Estimates from a network trained on simulations for possibly hypothetical materials (not simulated directly):

ML-r2SCAN predicts that Al$_2$Si$_2$O$_7$ in Pnma, orthorhombic (T = 300 K) has a median speed (heat carriers) of 4.57 km/s.
ML-r2SCAN predicts that ErLuO$_2$(O$_2$) in Cm, monoclinic (T = 300 K) has a median speed (heat carriers) of 2.76 km/s.
ML-r2SCAN gives YGaO$_2$S in Cmcm, orthorhombic (T = 300 K) a median speed (heat carriers) of 3.22 km/s.
ML-r2SCAN+U gives Sr$_3$Fe$_3$SbP$_2$O$_{14}$ in P321, trigonal (T = 300 K) a median speed (heat carriers) of 2.00 km/s.
ML-r2SCAN+rVV10 predicts that OTeI in C2/m (at 300 K) has a median speed (heat carriers) of 1.72 km/s.
ML-r2SCAN predicts that ZnAl10O16 in R3m (at 300 K) has a median speed (heat carriers) of 5.40 km/s.
ML-r2SCAN gives FeGaAl$_2$O$_6$ in C2/c, monoclinic (T = 300 K) a median speed (heat carriers) of 4.40 km/s.
ML-r2SCAN+rVV10 predicts that C$_{32}$H$_{30}$CoN$_2$O$_{10}$ in P$\bar{1}$, triclinic (T = 300 K) has a median speed (heat carriers) of 2.62 km/s.